Estimates for ideal, clean interfaces

* VB2(10-11) grown on Li(110): ML-r2SCAN+rVV10 work of separation per unit area 2.27 J/m^2